Machine-learning estimates for real and hypothetical materials (not simulated directly):

Calculations on the (001) DyTiSe surface (P4/nmm) with ML-RPBE yield a RPBE ΔE_ads(*H) of -0.31 eV.